Machine-learning estimates for materials that may not exist.

Calculations on Al6GaReO13 (Cmc21) (at 300 K) with ML-r2SCAN yield a lattice component of thermal diffusivity of 2.98 mm²/s.

With ML-r2SCAN+rVV10, we obtain for I4/m Ti4O5(101) on P63/mmc Pt2B(0001) a work function of Ti4O5 minus that of Pt2B of -2.14 eV.

With ML-r2SCAN+rVV10 with HSE06 band edges, we obtain for a C_P center in BaP3 (C2/m) (in the growth that favours it most) (remark: further charges may be stable) a ΔE_f(q = +2) with the Fermi energy at the VBM of 2.14 eV.

Calculations on Ti2NiPtCu2Fe2 (P-4m2) with ML-r2SCAN yield a stiffness coefficient c13 of 156 GPa.